ML estimates for known or invented materials (not first-principles results):

1. Cs₂SrSnSeS₃ (space group #1): ML-r2SCAN meta-GGA r2SCAN Eg w/o SOC 3.0 eV
2. Ba₂MnUO₆ (space group #2): ML-r2SCAN meta-GGA r2SCAN Eg w/o SOC 1.0 eV
3. Mg₅O(OH)₈ (space group #164): ML-r2SCAN meta-GGA r2SCAN Eg w/o SOC 4.8 eV
4. Bi₃AsSe₃ (space group #11): ML-r2SCAN meta-GGA r2SCAN Eg w/o SOC 0.4 eV
5. NdInO3 (space group P63cm): ML-r2SCAN meta-GGA (remark: 4f levels left out) r2SCAN Eg w/o SOC 2.6 eV
6. CeZnF6 (space group R-3): ML-r2SCAN meta-GGA r2SCAN Eg w/o SOC 2.4 eV
7. LiTbBr₄ (space group #13): ML-r2SCAN meta-GGA (remark: 4f levels left out) r2SCAN Eg w/o SOC 4.3 eV
8. TlCd₂CuWS₆ (space group #146): ML-r2SCAN meta-GGA r2SCAN Eg w/o SOC 1.2 eV
9. AcReO₄F₂ (space group #1): ML-r2SCAN meta-GGA r2SCAN Eg w/o SOC 4.1 eV
10. Rb₂TiTe₃O₁₂ (space group #5): ML-r2SCAN meta-GGA r2SCAN Eg w/o SOC 2.4 eV
11. Ba₃PdMgS₆ (space group #167): ML-r2SCAN meta-GGA r2SCAN Eg w/o SOC 1.3 eV
12. P2N7H12F (space group P-1): ML-r2SCAN meta-GGA r2SCAN Eg w/o SOC 5.3 eV
13. Li16H10BrNO2 (space group P-1): ML-r2SCAN meta-GGA r2SCAN Eg w/o SOC 3.5 eV
14. Rb2Se4S (space group P-1): ML-r2SCAN meta-GGA r2SCAN Eg w/o SOC 1.1 eV
15. La₂ThSiTe₃S₄ (space group #164): ML-r2SCAN meta-GGA r2SCAN Eg w/o SOC 1.3 eV
16. C14H8F16Pd2N2 (space group P-1): ML-r2SCAN meta-GGA r2SCAN Eg w/o SOC 2.3 eV
17. LaInS3 (space group P21/m): ML-r2SCAN meta-GGA r2SCAN Eg w/o SOC 1.9 eV
18. PSb7S12 (space group C2/m): ML-r2SCAN meta-GGA r2SCAN Eg w/o SOC 1.0 eV
19. LiSbSe₂ (space group #227): ML-r2SCAN meta-GGA r2SCAN Eg w/o SOC 1.2 eV
20. Se₂₄H₃₂I₂O₄ (space group #2): ML-r2SCAN meta-GGA r2SCAN Eg w/o SOC 1.0 eV
21. RbHg₃Cl₇ (space group #12): ML-r2SCAN meta-GGA r2SCAN Eg w/o SOC 2.7 eV
22. CuScSeS (space group C2/m): ML-r2SCAN meta-GGA r2SCAN Eg w/o SOC 0.9 eV
23. Be₄B₆O₁₂Se (space group #217): ML-r2SCAN meta-GGA r2SCAN Eg w/o SOC 7.2 eV
24. LaZnInTe₃ (space group #63): ML-r2SCAN meta-GGA r2SCAN Eg w/o SOC 1.2 eV
25. KAsOS (space group #9): ML-r2SCAN meta-GGA r2SCAN Eg w/o SOC 2.7 eV
26. FeTeBi (space group P21/c): ML-r2SCAN meta-GGA r2SCAN Eg w/o SOC 0.3 eV
27. La2GeSbP3O14 (space group P32): ML-r2SCAN meta-GGA r2SCAN Eg w/o SOC 4.4 eV
28. K₈Ge₄P₂H₁₂S₅ (space group #2): ML-r2SCAN meta-GGA r2SCAN Eg w/o SOC 3.1 eV
29. Mg2HgCdS4 (space group I-42m): ML-r2SCAN meta-GGA r2SCAN Eg w/o SOC 2.1 eV
30. Ba4MgNb10O30 (space group Imm2): ML-r2SCAN meta-GGA r2SCAN Eg w/o SOC 2.5 eV
31. Cs₉Ag₃Sb₂I₆ (space group #166): ML-r2SCAN meta-GGA r2SCAN Eg w/o SOC 1.8 eV
32. Rb2InAlO4 (space group I-4): ML-r2SCAN meta-GGA r2SCAN Eg w/o SOC 3.2 eV